Estimates from a network trained on simulations:

According to ML-HSE, Ca1 Cd1 O14 Rb4 V4 in P-1, #2 has a high-frequency relative permittivity of 2.97.